Predictions of a model fitted to DFT:

With ML-r2SCAN, we obtain for Mg3O2 (space group P4/mbm) an absorption cross section per unit volume of a small sphere in water from 400 to 700 nm of 28.0 μm²/μm³. Calculations on orthorhombic Sr3Rh2Au2Ge4 (space group No. 71) with ML-r2SCAN yield an absorption cross section per unit volume of a small sphere in water from 400 to 700 nm of 22.5 μm²/μm³. With ML-r2SCAN, we obtain for rhombohedral LiAg18Ge2Au3 (space group No. 146) an absorption cross section per unit volume of a small sphere in water from 400 to 700 nm of 24.2 μm²/μm³. Calculations on orthorhombic Ca2Pd4Si5 (space group No. 69) with ML-r2SCAN yield an absorption cross section per unit volume of a small sphere in water from 400 to 700 nm of 20.3 μm²/μm³. With ML-r2SCAN, we obtain for hexagonal YTiCr4B4 (space group No. 174) an absorption cross section per unit volume of a small sphere in water from 400 to 700 nm of 11.6 μm²/μm³. With ML-r2SCAN+rVV10, we obtain for orthorhombic Sc3Ag3Bi9Se (space group No. 47) an absorption cross section per unit volume of a small sphere in water from 400 to 700 nm of 13.9 μm²/μm³. With ML-r2SCAN, we obtain for hexagonal CaSr2Mg6 (space group No. 191) an absorption cross section per unit volume of a small sphere in water from 400 to 700 nm of 32.4 μm²/μm³. With ML-r2SCAN, we obtain for orthorhombic TaNb6V2Ga2W (space group No. 74) an absorption cross section per unit volume of a small sphere in water from 400 to 700 nm of 11.4 μm²/μm³. With ML-r2SCAN, we obtain for rhombohedral V6Ag (space group No. 148) an absorption cross section per unit volume of a small sphere in water from 400 to 700 nm of 11.5 μm²/μm³. With ML-r2SCAN, we obtain for tetragonal Hf2Mg9Ag (space group No. 123) an absorption cross section per unit volume of a small sphere in water from 400 to 700 nm of 14.9 μm²/μm³. With ML-r2SCAN, we obtain for RhIn2Mg (space group Cmcm) an absorption cross section per unit volume of a small sphere in water from 400 to 700 nm of 15.6 μm²/μm³. Calculations on tetragonal LiCaCuAl (space group No. 123) with ML-r2SCAN yield an absorption cross section per unit volume of a small sphere in water from 400 to 700 nm of 33.9 μm²/μm³. With ML-r2SCAN, we obtain for La4Cu3Rh12Au8 (space group I4/mmm) an absorption cross section per unit volume of a small sphere in water from 400 to 700 nm of 15.3 μm²/μm³. Calculations on tetragonal V5Te4 (space group No. 87) with ML-r2SCAN yield an absorption cross section per unit volume of a small sphere in water from 400 to 700 nm of 10.5 μm²/μm³. With ML-r2SCAN, we obtain for BaRh2Hg9 (space group P6/mmm) an absorption cross section per unit volume of a small sphere in water from 400 to 700 nm of 16.1 μm²/μm³. With ML-r2SCAN, we obtain for tetragonal Sb2Ti3Ru (space group No. 123) an absorption cross section per unit volume of a small sphere in water from 400 to 700 nm of 12.1 μm²/μm³.